Machine-learning estimates, not calculations

| Crystal | Theory | Remark | Work of separation [J/m²] |
|---|---|---|---|
| R-3m HgIn(01-12) on Pm-3m HoTl(110) | ML-predicted r²SCAN+rVV10 | - | 1.59 |
| orthorhombic PdGe(101)/cubic C(110) | ML-predicted r²SCAN+rVV10 | this method failed a lab check: work of separation | 3.34 |
| Sr(111)/PtCoO2(01−12) stack | ML-predicted r²SCAN+rVV10 | this method has passed no lab check, and failed one on pairs that react | 2.35 |
| hexagonal WS2(0001)/trigonal Ac2O3(0001) | ML-predicted r²SCAN+rVV10 | - | 0.83 |
| hexagonal LaGa2(0001)/cubic Laves phase ScNi2(111) | ML-predicted r²SCAN+rVV10 | - | 3.4 |
| rhombohedral CaPdF6(01-12)/hexagonal YCuO2(10-10) | ML-predicted r²SCAN+rVV10 | - | 1.11 |
| tetragonal Nb5Se4(110)/tetragonal AgAlSe2(110) | ML-predicted r²SCAN+rVV10 | this method failed a lab check: work of separation | 0.66 |
| tetragonal GeO2(101)/monoclinic La2Si2O7(001) | ML-predicted r²SCAN+rVV10 | - | 1.66 |
| rock-salt InTe(100)/tetragonal TlSe(211) | ML-predicted r²SCAN+rVV10 | this method failed a lab check: work of separation | 0.52 |
| rhombohedral PdCoO2(0001)/monoclinic MnPS3(001) | ML-predicted r²SCAN+rVV10 | this method failed a lab check: work of separation | 2.19 |
| hexagonal BaAg5(11-21)/monoclinic TaSe3(001) | ML-predicted r²SCAN+rVV10 | - | 1.15 |
| α-Ga(100)/rhombohedral TlBiTe2(0001) | ML-predicted r²SCAN+rVV10 | this method failed a lab check: work of separation | 0.51 |
| cubic YH2(110)/tetragonal MgF2(110) | ML-predicted r²SCAN+rVV10 | this method failed a lab check: work of separation | 0.96 |
| tetragonal Mn2Au(001)/tetragonal Tb2O2Te(101) | ML-predicted r²SCAN+rVV10 | this method failed a lab check: work of separation | 1.66 |
| tetragonal Hf2Si(211)/cubic FeRh(100) | ML-predicted r²SCAN+rVV10 | - | 4.04 |
| cubic CoSi2(111)/hexagonal Pt2Si3(0001) | ML-predicted r²SCAN+rVV10 | - | 3.33 |
| CuPd(110)/tungsten carbide-type TaN(10−10) stack | ML-predicted r²SCAN+rVV10 | this method has passed no lab check, and failed one on pairs that react | 2.13 |
| marcasite-type CuSe2(010)/tetragonal YB4(001) | ML-predicted r²SCAN+rVV10 | - | 2.56 |
| orthorhombic Na2PtO2(011)/monoclinic V2O5(001) | ML-predicted r²SCAN+rVV10 | - | 0.97 |
| L10 NbIr(100)/orthorhombic InGaN2(010) [wurtzite (10-10)] | ML-predicted r²SCAN+rVV10 | this method failed a lab check: work of separation | 3.13 |
| tetragonal Mo5Ge3(101)/monoclinic Pt6Si5(001) | ML-predicted r²SCAN+rVV10 | - | 3.32 |
| α-Al(100)/orthorhombic Sr3GeO(010) | ML-predicted r²SCAN+rVV10 | this method failed a lab check: work of separation | 1.21 |
| Pnma FeB(110) on Im-3m Nb(100) | ML-predicted r²SCAN+rVV10 | - | 4.08 |
| hexagonal Ru(0001)/tetragonal TlInTe2(100) | ML-predicted r²SCAN+rVV10 | this method failed a lab check: work of separation | 1.58 |